formula & theory & remark & electron barrier from the first layer into the second [eV] \\
\hline
In$_x$Al$_{1-x}$N (x = 0.1875)–Al$_x$Ga$_{1-x}$N (x = 0.8125) heterointerface, pseudomorphic on AlN(0001) & ML-HSE06 + SOC & this method failed a lab check & 0.90 \\
Al$_x$Ga$_{1-x}$Sb (x = 0.5625)–In$_{0.375}$Al$_{0.1875}$Ga$_{0.4375}$Sb heterointerface, pseudomorphic on Al$_{0.5}$Ga$_{0.5}$Sb(001) & ML-HSE06 + SOC & this method failed a lab check & -0.35 \\